Values estimated by a neural network (not first-principles results).

ML-r²SCAN gives monoclinic Nd₃SbO₃ [C2/m] a vib. free energy (200 K) of 19.9 meV/atom.